Surrogate-model predictions

{"formula": "cubic LaNi2 (111)/cubic YZn (110) interface", "xc": "estimated r2SCAN+rVV10", "W_sep [J/m^2]": 2.03}
{"formula": "α-Co2Si (101)/fcc Cu (100) interface", "xc": "estimated r2SCAN+rVV10", "W_sep [J/m^2]": 3.55}
{"formula": "P63/mmc Os(0001) on F-43m InSb(110)", "xc": "estimated r2SCAN+rVV10", "remark": "this method failed a lab check: work of separation", "W_sep [J/m^2]": 1.96}
{"formula": "hexagonal BaAg5 (0001)/trigonal Cs2PtC2 (10-10) interface", "xc": "estimated r2SCAN+rVV10", "remark": "this method failed a lab check: work of separation", "W_sep [J/m^2]": 0.41}
{"formula": "I4/mmm Y2BiO2(001) on Fm-3m NbN(100)", "xc": "estimated r2SCAN+rVV10", "W_sep [J/m^2]": 1.61}
{"formula": "F-43m YNiSb(110) on P-4m2 Ga2AsP(112) [zincblende (110)]", "xc": "estimated r2SCAN+rVV10", "W_sep [J/m^2]": 1.46}
{"formula": "pyrite-type PdAs2 (111)/hexagonal MoS2 (0001) interface", "xc": "estimated r2SCAN+rVV10", "remark": "this method failed a lab check: work of separation", "W_sep [J/m^2]": 0.81}
{"formula": "trirutile-type Bi2MgO6 (100)/rhombohedral NaHF2 (01-12) interface", "xc": "estimated r2SCAN+rVV10", "W_sep [J/m^2]": 0.94}
{"formula": "Fm-3m LaH2(110) on Pm-3m ZrIr3(100)", "xc": "estimated r2SCAN+rVV10", "W_sep [J/m^2]": 2.94}
{"formula": "CaF2-type NiSi2 (111)/cubic V3Si (100) interface", "xc": "estimated r2SCAN+rVV10", "W_sep [J/m^2]": 3.6}
{"formula": "hexagonal MoC (10-10)/cubic Ca3BiN (110) interface", "xc": "estimated r2SCAN+rVV10", "remark": "this method failed a lab check: work of separation", "W_sep [J/m^2]": 1.33}
{"formula": "hexagonal Ru (0001)/cubic ZrIr3 (111) interface", "xc": "estimated r2SCAN+rVV10", "W_sep [J/m^2]": 5.95}
{"formula": "R-3c LaAlO3(10-14) on Fm-3m HoN(100)", "xc": "estimated r2SCAN+rVV10", "W_sep [J/m^2]": 1.11}
{"formula": "hexagonal Mg (0001)/hexagonal NbB2 (10-11) interface", "xc": "estimated r2SCAN+rVV10", "W_sep [J/m^2]": 2.11}
{"formula": "cubic ZrIr3 (111)/cubic ZrRu (111) interface", "xc": "estimated r2SCAN+rVV10", "W_sep [J/m^2]": 4.47}
{"formula": "B2 TmTl (110)/cubic HfPdSn (100) interface", "xc": "estimated r2SCAN+rVV10", "remark": "this method failed a lab check: work of separation", "W_sep [J/m^2]": 2.24}
{"formula": "cubic Co2MnGa (100)/orthorhombic PtGe (001) interface", "xc": "estimated r2SCAN+rVV10", "W_sep [J/m^2]": 3.34}
{"formula": "rhombohedral MoB2 (10-11)/tetragonal WSi2 (001) interface", "xc": "estimated r2SCAN+rVV10", "W_sep [J/m^2]": 3.89}
{"formula": "cubic ZnS (100)/orthorhombic perovskite YScO3 (100) interface", "xc": "estimated r2SCAN+rVV10", "W_sep [J/m^2]": 0.97}
{"formula": "orthorhombic HfSi2 (001)/orthorhombic SiS2 (100) interface", "xc": "estimated r2SCAN+rVV10", "remark": "this method failed a lab check: work of separation", "W_sep [J/m^2]": 0.33}
{"formula": "C2/c Y2MoO6(010) on F-43m SiGe(110)", "xc": "estimated r2SCAN+rVV10", "W_sep [J/m^2]": 1.67}
{"formula": "β-DyH2 (111)/orthorhombic GeS (100) interface", "xc": "estimated r2SCAN+rVV10", "remark": "this method failed a lab check: work of separation", "W_sep [J/m^2]": 0.98}
{"formula": "orthorhombic Bi2SiO5 (110)/cubic BaO (100) interface", "xc": "estimated r2SCAN+rVV10", "W_sep [J/m^2]": 0.72}
{"formula": "orthorhombic BaBr2 (001)/hexagonal CaAgAs (10-10) interface", "xc": "estimated r2SCAN+rVV10", "W_sep [J/m^2]": 0.73}